Estimated by a model fitted to DFT

ML-HSE06 run on monoclinic HfO2 [P21/c], Zr on Hf's site next to interstitial Mn (remark: shallow levels aren't counted) finished: +4/+3 thermodynamic level (from VBM) = 1.45 eV